Estimated by a model fitted to DFT

Calculations on Ni(111) on V-ended SrVO3(001) (cubic perovskite structure) with estimated r2SCAN+rVV10 (remark: this method has passed no lab check, and failed one on pairs that react) yield a W_sep of 1.8 J m-2.
Calculations on hexagonal cadmium sulfide (10-10)/tetragonal barium trisulfide (101) with estimated r2SCAN+rVV10 yield a W_sep of 0.6 J m-2.
Calculations on hexagonal dysprosium(10-10)/rhombohedral KYS2(10-14) with estimated r2SCAN+rVV10 (remark: this method failed a lab check: work of separation) yield a W_sep of 0.9 J m-2.
Calculations on cubic calcium sulfide (100)/cubic magnesium germanide (111) with estimated r2SCAN+rVV10 yield a W_sep of 0.8 J m-2.
Calculations on the Ta-terminated ditantalum boride (001)/calcium(001) interface with estimated r2SCAN+rVV10 (remark: this method has passed no lab check, and failed one on pairs that react) yield a W_sep of 2 J m-2.
Calculations on tetragonal tantalum phosphide (001)/cubic triiron silicide (100) with estimated r2SCAN+rVV10 yield a W_sep of 4.9 J m-2.
With estimated r2SCAN+rVV10, we obtain for tetragonal VNi3(101)/orthorhombic lead zirconate (001) (remark: this method failed a lab check: work of separation) a W_sep of 2.3 J m-2.
With estimated r2SCAN+rVV10, we obtain for Pnma SrZnO2(001) on Fm-3m K2SnCl6(111) a W_sep of 0.7 J m-2.
Calculations on rhombohedral LiPb(10-11)/tetragonal HfSiS(001) with estimated r2SCAN+rVV10 yield a W_sep of 0.9 J m-2.
With estimated r2SCAN+rVV10, we obtain for cubic potassium oxide (110)/rhombohedral bismuth ferrite (11-20) a W_sep of 1.5 J m-2.
With estimated r2SCAN+rVV10, we obtain for orthorhombic silicon disulfide (010)/tetragonal barium tungstate (001) a W_sep of 0.3 J m-2.
With estimated r2SCAN+rVV10, we obtain for cubic thorium mononitride (100)/tetragonal titanium aluminide (001) a W_sep of 2.6 J m-2.
With estimated r2SCAN+rVV10, we obtain for cubic tantalum(110)/rhombohedral copper indium oxide (11-20) (remark: this method failed a lab check: work of separation) a W_sep of 3.4 J m-2.
With estimated r2SCAN+rVV10, we obtain for tetragonal AgLaOS(001)/rhombohedral IGZO(11-20) a W_sep of 1.1 J m-2.
Calculations on tetragonal lanthanum oxychloride (001)/monoclinic SrBi2O4(100) with estimated r2SCAN+rVV10 yield a W_sep of 0.2 J m-2.
Calculations on gallium selenide (0001) (P-6m2)/tetragonal Na2HgO2(001) with estimated r2SCAN+rVV10 yield a W_sep of 0.2 J m-2.